Surrogate-model predictions for known or invented materials

ML-r2SCAN+rVV10 with HSE06 band edges run on Cu2HgSiTe4 in I-42m, #121, Ge_Si, in the growth that favours it most (remark: further charges may be stable) finished: formation energy with Fermi level in mid gap = 0.14 eV
ML-r2SCAN+rVV10 with HSE06 band edges run on interface between Rh(001) and orthorhombic perovskite-structured LaScO3(100) finished: electron barrier = 2.67 eV
ML-r2SCAN+rVV10 with HSE06 band edges run on single-layer MoTe2/Bi(0001) interface (remark: this method failed a lab check) finished: electron barrier = 0.30 eV
ML-r2SCAN+rVV10 run on single-layer Sb2Te3/Cd(0001) interface finished: unrelaxed work of separation = 0.49 J/m²
ML-r²SCAN run on CsPbSb in P3m1, #156 finished: bulk modulus = 17.9 GPa
ML-r2SCAN+rVV10 run on K6MgTe4 in P63mc, #186 (remark: without LO-TO splitting) finished: highest zone-center phonon frequency = 233 cm-1
an ML model of the study of adsorption in HSE06+D4 (starting from r2SCAN's structures) run on Fe3Ge8 in C2/c, #15, (1 0 -1) facet finished: adsorption energy of CO by HSE06+D4 = -1.54 eV
ML-r²SCAN run on Ba2In4AgBiSe6 in P2, #3 finished: hole mass = 0.60 m_e
ML-r²SCAN run on BaMnC in Pmmn, (010) surface finished: work function = 2.40 eV
ML-r²SCAN run on a-SiO2/a-HfO2 heterostructure with a ternary oxide interlayer of 75 cation% Th and 25 cation% Tl (remark: a learned potential made the glass; this method failed a lab check; the HfO2 is largely crystalline) finished: threshold shift = -0.561 V
ML-r2SCAN+U+rVV10 run on SnI2F2 in Cmmm, #65 finished: mean electron effective mass = 0.34 m_e
ML-r2SCAN with hybrid band edges run on amorphous Al0.6Zr0.4O1.7 on GaN (remark: a learned potential made the glass; this method failed a lab check) finished: electron barrier = 2.08 eV